Estimates for ideal, clean interfaces

Formula, Method, Remark, Work of separation [J/m²]
Pm-3m RuAl(110) on I-42d CuInSe2(101), ML-estimated r2SCAN+rVV10, this method failed a lab check: work of separation, 1.69
film of monoclinic TiS3(001) on rhombohedral CuAlO2(01-12), ML-estimated r2SCAN+rVV10, -, 0.4
Im-3m K(100) on P63/mmc Lu(10-10), ML-estimated r2SCAN+rVV10, -, 0.74
film of cubic SrMg(110) on cubic Y2Ti2O7(110), ML-estimated r2SCAN+rVV10, this method failed a lab check: work of separation, 1.24
film of cubic YMg(100) on L12 Ni3Si(110), ML-estimated r2SCAN+rVV10, -, 3.97
film of cubic FeRh(110) on tetragonal Cu2CdSiTe4(110), ML-estimated r2SCAN+rVV10, this method failed a lab check: work of separation, 1.69
Pm-3m TiRu(111) on Pm-3n Nb3Au(111), ML-estimated r2SCAN+rVV10, -, 5.73
Ni(001) on top of Ta-terminated Ta2N(0001), ML-estimated r2SCAN+rVV10, "this method has passed no lab check, and failed one on pairs that react", 5.65
film of hexagonal Sr(0001) on face-centered cubic Ni(111), ML-estimated r2SCAN+rVV10, -, 2.47
Fd-3m Bi2Ir2O7(111) on C2/m TaSb2(10-1), ML-estimated r2SCAN+rVV10, -, 1.44
Cr(110) on top of La2SiO5(100), ML-estimated r2SCAN+rVV10, this method failed a lab check: a work of adhesion's change between two substrates, 1.41
film of body-centered tetragonal In(110) on α-Pt2Si(100), ML-estimated r2SCAN+rVV10, -, 2.26